Surrogate-model predictions

## monoclinic HfO2, Ta on Hf's site next to Ti on Hf's site
surrogate HSE06 results
binding energy (positive if they attract) (Ta_Hf(0) + Ti_Hf(-1) → Ta_Hf–Ti_Hf(-1)): 0.12 eV

## zinc-blende InP, Fe on In's site next to Li on In's site
estimated HSE06 results
binding energy (positive if they attract) (between neutral defects): 0.31 eV

## monoclinic ZrO2 in P21/c, P on the Zr sublattice with Al on the Zr sublattice as its nearest neighbour
ML-HSE06 results
equilibrium binding energy at the conduction band's bottom: 0 eV

## bixbyite In2O3 in Ia-3, Mn on In's site next to a vacancy of In
ML-HSE06 results
binding energy for Mn_In(+1) + v_In(+1) → Mn_In–v_In(+2): 0.54 eV